Estimates, from a fitted model

For each compound: ML-estimated room-temperature thermal conductivity [W m⁻¹ K⁻¹]; ML-estimated volume per atom [Å³/atom]
BeAl1.98Cr0.02O4 28.6, 8.17
HfS6 5.1, 22.6
ScAlB2O6 15.0, 8.86
Cu1.72Mn0.08Se 1.08, 17.06
ZrNiSi 8.9, 14.94
BaCdP2 1.68, 25.6
NbGaSb 15.3, 18.86
Li2CN3 4.02, 10.69
Si0.95O0.05 18.9, 19.67
ScAsSe3 1.72, 24.2
MnAgSe3 0.77, 22.1
Sb2Te2.3Se0.7 1.00, 30.8
Cs6Al8Hg3Te18 0.442, 36.8
MgSb 2.90, 27.2
Ho2ScNbS7 0.89, 20.2
Nd2CuPdO6 2.80, 12.18
RuCeTe 1.71, 24.1
Cu3NbS3.91Se0.09 3.77, 20.4
GaSe0.52Te0.48 7.7, 26.9
RbLiSe 1.58, 26.6
Al12Dy3Ni4 26.2, 16.72
Ce2Zr2O7 2.53, 13.85
KCaF3 4.44, 16.75
Ca3CoSb3 1.32, 26.9